Approximate values from a learned model:

According to ML-r²SCAN, a (11-21) slab of hexagonal Rh6Te5 (P6_3/mcm, #193) has a work function φ of 4.60 eV.